Machine-learning estimates, not calculations

## Ti3AlC(110)/YSi(010) stack
ML-predicted r2SCAN+rVV10 results
work of separation W_sep: 3.28 J/m^2

## Cr3Si(100)/PtGe2(101) stack
ML-predicted r2SCAN+rVV10 results
work of separation W_sep: 3.73 J/m^2

## Al-terminated Ti3AlC2(0001) (312 MAX structure)/Ba(110) interface
ML-predicted r2SCAN+rVV10 results
remark: this method has passed no lab check, and failed one on pairs that react
work of separation W_sep: 1.6 J/m^2

## Ta-terminated TaN(10−11) (tungsten carbide structure)/Al(111) interface
ML-predicted r2SCAN+rVV10 results
remark: this method has passed no lab check, and failed one on pairs that react
work of separation W_sep: 3.41 J/m^2